Machine-learning estimates, not calculations

At the ML-estimated r2SCAN+rVV10 level, the TiN(100)/HoS(100) interface shows a work of separation of 1.21 J/m².

According to ML-estimated r2SCAN+rVV10, the TaS2(0001)/HfTe5(010) interface has a work of separation of 0.24 J/m².

At the ML-estimated r2SCAN+rVV10 level, R-3c NdAlO3(11-20) on P21 HfZrO4(001) [ferroelectric hafnia (100)] shows a work of separation of 2.12 J/m².

At the ML-estimated r2SCAN+rVV10 level, the BaNb7O9(001)/ScAl3(111) interface shows a work of separation of 1.27 J/m².

At the ML-estimated r2SCAN+rVV10 level, R-3m Sb(0001) on Fd-3m LaNi2(100) shows a work of separation of 1.51 J/m².

According to ML-estimated r2SCAN+rVV10, the Nb5Te4(110)/Mo2GaC(10-10) interface has a work of separation of 0.96 J/m².

According to ML-estimated r2SCAN+rVV10, the Cd(0001)/Sr3BiN(110) interface (remark: this method failed a lab check: work of separation) has a work of separation of 1.06 J/m².

According to ML-estimated r2SCAN+rVV10, Pnma Ni2Ge(100) on C2/c LuNbO4(010) (remark: this method failed a lab check: work of separation) has a work of separation of 0.96 J/m².

At the ML-estimated r2SCAN+rVV10 level, Im-3m V(110) on P4mm BaTiO3(100) (remark: this method failed a lab check: work of separation) shows a work of separation of 3.25 J/m².

At the ML-estimated r2SCAN+rVV10 level, La(111)/RhSi(110) (remark: this method has passed no lab check, and failed one on pairs that react) shows a work of separation of 3.09 J/m².

At the ML-estimated r2SCAN+rVV10 level, P63/mmc Ti2GaC(0001) on R-3m Sr2NI(10-14) (remark: this method failed a lab check: work of separation) shows a work of separation of 1 J/m².

At the ML-estimated r2SCAN+rVV10 level, the TaNi2(001)/YNiSb(100) interface (remark: this method failed a lab check: work of separation) shows a work of separation of 3 J/m².

At the ML-estimated r2SCAN+rVV10 level, Al(111)/TeO2(101) (remark: this method failed a lab check: a work of adhesion's change between two substrates) shows a work of separation of 2.55 J/m².

According to ML-estimated r2SCAN+rVV10, Fd-3m LaRu2(110) on Pm-3m MgPd(110) has a work of separation of 2.64 J/m².

At the ML-estimated r2SCAN+rVV10 level, the LaTe(100)/Ta2Se3(10-1) interface shows a work of separation of 1.01 J/m².

At the ML-estimated r2SCAN+rVV10 level, P63/mmc CaIn2P2(0001) on F-43m BAs(111)B shows a work of separation of 1.85 J/m².

At the ML-estimated r2SCAN+rVV10 level, Ti(0001)/SnO2(100) (remark: this method failed a lab check: a work of adhesion's change between two substrates) shows a work of separation of 6.44 J/m².

According to ML-estimated r2SCAN+rVV10, the ScGe2(021)/HfRu(110) interface has a work of separation of 3.17 J/m².

According to ML-estimated r2SCAN+rVV10, the HoMg(110)/HfIr3(100) interface has a work of separation of 4.49 J/m².

At the ML-estimated r2SCAN+rVV10 level, the MoSe2(0001)/RbErS2(0001) interface shows a work of separation of 0.25 J/m².

According to ML-estimated r2SCAN+rVV10, the Zr(10-11)/ZnF2(100) interface (remark: this method failed a lab check: work of separation) has a work of separation of 3.24 J/m².

According to ML-estimated r2SCAN+rVV10, the PdTe(0001)/RbLaSe2(11-20) interface (remark: this method failed a lab check: work of separation) has a work of separation of 0.83 J/m².

At the ML-estimated r2SCAN+rVV10 level, the Ir(110)/cubic BN(110) interface (remark: this method failed a lab check: work of separation) shows a work of separation of 2.1 J/m².

At the ML-estimated r2SCAN+rVV10 level, the Hf2Ge(101)/Zr(0001) interface shows a work of separation of 3.47 J/m².

According to ML-estimated r2SCAN+rVV10, Sr(001) on Hf-ended HfB2(0001) (aluminium diboride structure) (remark: this method has passed no lab check, and failed one on pairs that react) has a work of separation of 1.67 J/m².

According to ML-estimated r2SCAN+rVV10, the Nb2GaC(0001)/ScB2(0001) interface has a work of separation of 8.44 J/m².

According to ML-estimated r2SCAN+rVV10, the Os(0001)/PtCoO2(11-20) interface has a work of separation of 3.17 J/m².

According to ML-estimated r2SCAN+rVV10, F-43m VFeSb(110) on Fdd2 Sr3As4(110) has a work of separation of 1.99 J/m².

At the ML-estimated r2SCAN+rVV10 level, the ZrIr3(111)/Ta2C(0001) interface shows a work of separation of 5.91 J/m².

According to ML-estimated r2SCAN+rVV10, the ScPt3(111)/MgNb2O6(010) interface (remark: this method failed a lab check: work of separation) has a work of separation of 1.68 J/m².

At the ML-estimated r2SCAN+rVV10 level, Amm2 La4O4Se3(100) on P42/mnm TiO2(100) shows a work of separation of 0.38 J/m².

According to ML-estimated r2SCAN+rVV10, the Ta2C(10-10)/Cu15Si4(100) interface has a work of separation of 4.59 J/m².